Machine-learning estimates, not calculations

crystal; theory; remark; work of separation W_sep [J/m^2]
ZrPtGe(100)/chromium monoboride (111) interface; estimated r²SCAN+rVV10; -; 3.54
NdPt2(110)/calcium titanate (010) interface; estimated r²SCAN+rVV10; this method failed a lab check: work of separation; 2.17